Surrogate-model predictions

surrogate r2SCAN+rVV10 predicts that I4/mcm Nb5Ge3(211) on R-3m Ca2PI(0001) (remark: this method failed a lab check: work of separation) has an ideal work of separation (W_sep) of 0.73 J/m^2.
surrogate r2SCAN+rVV10 predicts that Pm-3m Ti3AlN(100) on Pm-3m Fe4N(100) has an ideal work of separation (W_sep) of 4.18 J/m^2.